# Values estimated by a neural network for materials that may not exist (not calculations)

At the ML-DFT (r2SCAN) level, Ta₄Nb₂V₃Rh₁₀ in #18 shows a Fermi-level density of states g(E_F) in the presence of SOC of 0.69 per eV per atom. At the ML-DFT (r2SCAN) level, CrNi₅Rh₆ in #71 shows a Fermi-level density of states g(E_F) in the presence of SOC of 0.99 per eV per atom. At the ML-DFT (r2SCAN) level, LiMoSbAl in #216 shows a Fermi-level density of states g(E_F) in the presence of SOC of 0.511 per eV per atom. According to ML-DFT (r2SCAN), Sc₃CdSn in #11 has a Fermi-level density of states g(E_F) in the presence of SOC of 0.626 per eV per atom.